amorphous SiO2 covered by largely disordered Y3Ti was studied in ML-r2SCAN meta-GGA (remark: a learned potential made the glass), where its unrelaxed work of separation equals 4.01 J/m2.
amorphous HfSiO4 covered by crystalline Hf3NbN4, with 2 O/nm² at the interface was studied in ML-r2SCAN meta-GGA (remark: a learned potential made the glass), where its unrelaxed work of separation equals 3.14 J/m2.
Within ML-r2SCAN meta-GGA, amorphous HfO2 covered by Ni3Au, with 4.5 O/nm² at the interface (remark: a learned potential made the glass) is found to have an unrelaxed work of separation of 2.39 J/m2.
amorphous SiO2 covered by Au3Al was studied in ML-r2SCAN meta-GGA (remark: a learned potential made the glass), where its unrelaxed work of separation equals 0.29 J/m2.
Within ML-r2SCAN meta-GGA, largely disordered MoBa on amorphous HfO2 with 7 O/nm² between them (remark: a learned potential made the glass) is found to have an unrelaxed work of separation of 2.69 J/m2.
Within ML-r2SCAN meta-GGA, amorphous SiO2 covered by Zn3Nb (remark: a learned potential made the glass) is found to have an unrelaxed work of separation of 0.27 J/m2.
Within ML-r2SCAN meta-GGA, crystalline PdRe on amorphous HfSiO4 (remark: a learned potential made the glass) is found to have an unrelaxed work of separation of 1.13 J/m2.
amorphous HfO2 covered by Ni3W was studied in ML-r2SCAN meta-GGA (remark: a learned potential made the glass), where its unrelaxed work of separation equals 2.01 J/m2.